Task: estimate the ML-DFT-r2SCAN result for amorphous SiO2/HfO2 with a mixed-oxide dipole layer (75% Ag, 25% P) (remark: a learned potential made the glass; this method failed a lab check; the HfO2 is largely crystalline).
Answer: threshold voltage shift ΔVth -0.903 V

Q: What does ML-DFT-r2SCAN give for amorphous SiO2/HfO2 with an oxide layer of 75% Pr and 25% Ta (remark: a learned potential made the glass; this method failed a lab check; the HfO2 is largely crystalline)?
A: The threshold voltage shift ΔVth is -0.454 V.

Q: What does ML-DFT-r2SCAN give for amorphous SiO2/HfO2 with an oxide layer of 50% Rb and 50% Gd, at 3.6×10¹⁴ cations/cm² (remark: a learned potential made the glass; this method failed a lab check; the HfO2 is largely crystalline)?
A: The threshold voltage shift ΔVth is -1.235 V.

Q: What does ML-DFT-r2SCAN give for amorphous SiO2/HfO2 with an oxide layer of Gd, at 3.6×10¹⁴ cations/cm² (remark: a learned potential made the glass; this method failed a lab check; the HfO2 is largely crystalline)?
A: The threshold voltage shift ΔVth is -0.446 V.

Q: What does ML-DFT-r2SCAN give for amorphous SiO2/HfO2 with an oxide layer of 75% Ac and 25% Nd (remark: a learned potential made the glass; this method failed a lab check; the HfO2 is largely crystalline)?
A: The threshold voltage shift ΔVth is -0.595 V.

Task: estimate the ML-DFT-r2SCAN result for amorphous SiO2/HfO2 with a mixed-oxide dipole layer (50% Gd, 50% Tm) (remark: a learned potential made the glass; this method failed a lab check; the HfO2 is largely crystalline).
Answer: threshold voltage shift ΔVth -0.345 V

Task: estimate the ML-DFT-r2SCAN result for amorphous SiO2/HfO2 with a mixed-oxide dipole layer (50% Be, 50% Te) (remark: a learned potential made the glass; this method failed a lab check; the HfO2 is largely crystalline).
Answer: threshold voltage shift ΔVth -0.420 V

Task: estimate the ML-DFT-r2SCAN result for amorphous SiO2/HfO2 with a mixed-oxide dipole layer (50% Rb, 50% V) (remark: a learned potential made the glass; this method failed a lab check; the HfO2 is largely crystalline).
Answer: threshold voltage shift ΔVth -1.223 V

Task: estimate the ML-DFT-r2SCAN result for amorphous SiO2/HfO2 with a mixed-oxide dipole layer (75% P, 25% Yb) (remark: a learned potential made the glass; this method failed a lab check; the HfO2 is largely crystalline).
Answer: threshold voltage shift ΔVth -0.346 V

Q: What does ML-DFT-r2SCAN give for amorphous SiO2/HfO2 with an oxide layer of 50% Sm and 50% Tm (remark: a learned potential made the glass; this method failed a lab check; the HfO2 is largely crystalline)?
A: The threshold voltage shift ΔVth is -0.375 V.

Task: estimate the ML-DFT-r2SCAN result for amorphous SiO2/HfO2 with a mixed-oxide dipole layer (75% Ge, 25% Nd) (remark: a learned potential made the glass; this method failed a lab check; the HfO2 is largely crystalline).
Answer: threshold voltage shift ΔVth -0.201 V

Q: What does ML-DFT-r2SCAN give for amorphous SiO2/HfO2 with an oxide layer of 50% Eu and 50% Nd (remark: a learned potential made the glass; this method failed a lab check; the HfO2 is largely crystalline)?
A: The threshold voltage shift ΔVth is -0.509 V.

Q: What does ML-DFT-r2SCAN give for amorphous SiO2/HfO2 with a mixed-oxide dipole layer (50% Nb, 50% P) (remark: a learned potential made the glass; this method failed a lab check; the HfO2 is largely crystalline)?
A: The threshold voltage shift ΔVth is -0.383 V.

Q: What does ML-DFT-r2SCAN give for amorphous SiO2/HfO2 with a mixed-oxide dipole layer (75% Ta, 25% Po) (remark: a learned potential made the glass; this method failed a lab check; the HfO2 is largely crystalline)?
A: The threshold voltage shift ΔVth is -0.675 V.

Q: What does ML-DFT-r2SCAN give for amorphous SiO2/HfO2 with a mixed-oxide dipole layer (75% Cs, 25% Pb) (remark: a learned potential made the glass; this method failed a lab check; the HfO2 is largely crystalline)?
A: The threshold voltage shift ΔVth is -1.960 V.

Q: What does ML-DFT-r2SCAN give for amorphous SiO2/HfO2 with a mixed-oxide dipole layer (75% B, 25% Bi) (remark: a learned potential made the glass; this method failed a lab check; the HfO2 is largely crystalline)?
A: The threshold voltage shift ΔVth is -0.454 V.

Task: estimate the ML-DFT-r2SCAN result for amorphous SiO2/HfO2 with a mixed-oxide dipole layer (75% Th, 25% Te) (remark: a learned potential made the glass; this method failed a lab check; the HfO2 is largely crystalline).
Answer: threshold voltage shift ΔVth -0.497 V

Task: estimate the ML-DFT-r2SCAN result for amorphous SiO2/HfO2 with an oxide layer of 75% In and 25% Li (remark: a learned potential made the glass; this method failed a lab check; the HfO2 is largely crystalline).
Answer: threshold voltage shift ΔVth -0.423 V

Q: What does ML-DFT-r2SCAN give for amorphous SiO2/HfO2 with a mixed-oxide dipole layer (75% Tb, 25% Ga) (remark: a learned potential made the glass; this method failed a lab check; the HfO2 is largely crystalline)?
A: The threshold voltage shift ΔVth is -0.321 V.

Task: estimate the ML-DFT-r2SCAN result for amorphous SiO2/HfO2 with an oxide layer of 50% Ca and 50% Ta (remark: a learned potential made the glass; this method failed a lab check; the HfO2 is largely crystalline).
Answer: threshold voltage shift ΔVth -0.472 V

Q: What does ML-DFT-r2SCAN give for amorphous SiO2/HfO2 with a mixed-oxide dipole layer (75% Gd, 25% Sr) (remark: a learned potential made the glass; this method failed a lab check; the HfO2 is largely crystalline)?
A: The threshold voltage shift ΔVth is -0.671 V.

Task: estimate the ML-DFT-r2SCAN result for an amorphous SiO2/HfO2 gate stack with 10.9×10¹⁴ cations/cm² in its VO_x dipole layer (remark: a learned potential made the glass; this method failed a lab check; the HfO2 is largely crystalline).
Answer: threshold voltage shift ΔVth -0.233 V

Q: What does ML-DFT-r2SCAN give for amorphous SiO2/HfO2 with a mixed-oxide dipole layer (75% Al, 25% Ge) (remark: a learned potential made the glass; this method failed a lab check; the HfO2 is largely crystalline)?
A: The threshold voltage shift ΔVth is 0.176 V.

Task: estimate the ML-DFT-r2SCAN result for amorphous SiO2/HfO2 with a mixed-oxide dipole layer (75% C, 25% La) (remark: a learned potential made the glass; this method failed a lab check; the HfO2 is largely crystalline).
Answer: threshold voltage shift ΔVth -0.660 V